Y2In2GeSe5S3 [P3m1, no. 156] | ML-HSE | high-frequency dielectric constant: 6.36
Si6O9N2 [R-3c, no. 167] | ML-r2SCAN+rVV10 | predicted VBM–CBM gap: 5.64 eV
BaYAgSe3 [P2_1, no. 4] | ML-GW (G0W0 from r2SCAN) | predicted VBM–CBM gap: 2.46 eV
KTaO3/KTa0.75Sb0.25O3 heterostructure (substrate: BaSn0.5Ge0.5O3(001)) | an ML model of a dielectric-dependent hybrid with spin–orbit coupling (remark: this method failed a lab check) | conduction band offset of KTa0.75Sb0.25O3 with respect to KTaO3: 0.18 eV